Approximate values from a learned model for real and hypothetical materials (not first-principles results)

Compound; Symmetry; Case; Method; Remark; Result
non-crystalline AlHfOxNy (Al:Hf = 54:46, O:N = 51:49); -; -; ML-r2SCAN+rVV10; a learned potential made the glass; modulus of elasticity in tension 172 GPa
Zn3MnS4; P-4m2; (112) surface; ML-DFT-r2SCAN; -; surface energy per unit area 0.6 J/m2